Predictions of a model fitted to DFT.

ML-HSE06+SOC predicts that In0.5Al0.125Ga0.375As/In0.125Al0.875As0.125P0.875 on GaP0.5Sb0.5(001) (remark: this method failed a lab check) has a CBM of In0.125Al0.875As0.125P0.875 relative to In0.5Al0.125Ga0.375As of 0.18 eV.
ML-r²SCAN predicts that mercury in aluminum at 650 K has a grain-boundary segregation free energy ΔG_seg of -0.43 eV.
ML-r²SCAN predicts that the Au2CuRh2(0001) surface (space group R-3m, No. 166) has an energy of adsorption of H2O (r²SCAN meta-GGA) of -0.24 eV.
ML-r2SCAN+rVV10 predicts that MgCu2-type BaRh2 has a bulk modulus of 110 GPa.